Crystal	Space group	Case	Theory	Percentage of κ_lat carried by phonon coherences
orthorhombic Li2 O4 Ti1	Pnma, #62	T = 300 K	ML-r2SCAN+U	21.5
tetragonal Cd1 Hg2 S5 Zn2	I-4m2, #119	T = 300 K	ML-r2SCAN meta-GGA	10.3
monoclinic Ba1 Bi1 F3	P2_1/c, #14	T = 300 K	ML-r2SCAN meta-GGA	28.0
tetragonal Ca1 Ni1 Se4 Zn2	I-42m, #121	T = 300 K	ML-r2SCAN+rVV10	6.5